Surrogate-model predictions

formula; method; remark; interfacial work of separation [J m⁻²]
KErTe₂ (101̄4) [R3̄m]/RbNdSe₂ (101̄4) [R3̄m]; ML-estimated r2SCAN+rVV10; -; 0.89
YAg (111) [Pm3̄m]/Ti₈C₅ (011̄2) [R3̄m]; ML-estimated r2SCAN+rVV10; -; 2.27
YbHg (110) [Pm3̄m]/Ga₂O₃ (011̄2) [R3̄c]; ML-estimated r2SCAN+rVV10; this method failed a lab check: work of separation; 2.1
AuBr (001) [P4₂/ncm]/InSb (100) [F4̄3m]; ML-estimated r2SCAN+rVV10; -; 0.26
PbS (100) [Fm3̄m]/In₄Sn₃O₁₂ (100) [P1̄]; ML-estimated r2SCAN+rVV10; -; 0.89
Pb₂O₃ (100) [P2₁/c]/Sb₂S₃ (100) [Pnma]; ML-estimated r2SCAN+rVV10; -; 0.57
C2/c LaNbO4(010) on Fm-3m Ar(111); ML-estimated r2SCAN+rVV10; -; 0.15
ZrIr₃ (100) [Pm3̄m]/Ag (110) [Fm3̄m]; ML-estimated r2SCAN+rVV10; -; 3.31
P4/nmm HfSiS(001) on P4/nmm NdOCl(001); ML-estimated r2SCAN+rVV10; this method failed a lab check: work of separation; 0.28
interface between Ni (001) and scheelite-structured LiYF₄ (101); ML-estimated r2SCAN+rVV10; this method failed a lab check: a work of adhesion's change between two substrates; 0.62
Pm-3m LuMg(100) on P-42m AgIn5Se8(001); ML-estimated r2SCAN+rVV10; this method failed a lab check: work of separation; 2.99
LuPd (100) [Pm3̄m]/Li₂AgSb (110) [F4̄3m]; ML-estimated r2SCAN+rVV10; this method failed a lab check: work of separation; 1.88
Hf₂Ge (112) [I4/mcm]/Cu (111) [Fm3̄m]; ML-estimated r2SCAN+rVV10; -; 3.33
Pm-3m ScAl3(111) on P63/mmc Dy(0001); ML-estimated r2SCAN+rVV10; -; 2.44
Mo₃Ge (111) [Pm3̄n]/CaI₂ (0001) [P3̄m1]; ML-estimated r2SCAN+rVV10; this method failed a lab check: work of separation; 0.49
TaAs₂ (201̄) [C2/m]/IrO₂ (110) [P4₂/mnm]; ML-estimated r2SCAN+rVV10; -; 1.99
I41/amd TbPO4(100) on I41/amd ZrSiO4(100); ML-estimated r2SCAN+rVV10; -; 2.1
CaAg (010) [Cmcm]/SrSn (010) [Cmcm]; ML-estimated r2SCAN+rVV10; -; 0.92
TbZn (110) [Pm3̄m]/Ni₃C (011̄2) [R3̄c]; ML-estimated r2SCAN+rVV10; -; 3.7
P63/mmc Sr(10-10) on P63/mmc Ru2B3(10-12); ML-estimated r2SCAN+rVV10; -; 2.66
P63/mmc Hf2S(0001) on P63/mmc Ti3AlC2(0001); ML-estimated r2SCAN+rVV10; -; 3.64
ZrN (100) [Fm3̄m]/PdGe (111) [Pnma]; ML-estimated r2SCAN+rVV10; -; 2.04
Zr₅Al₃C (101̄1) [P6₃/mcm]/SrIn₂P₂ (101̄0) [P6₃/mmc]; ML-estimated r2SCAN+rVV10; this method failed a lab check: work of separation; 1.58
Zr₅Te₆ (112̄0) [P3̄m1]/Nb₅Se₄ (100) [I4/m]; ML-estimated r2SCAN+rVV10; -; 0.8